rhombohedral RaSr2(PO4)2 in R-3 was studied in ML-r2SCAN, where its electron Fröhlich parameter α_e equals 3.31.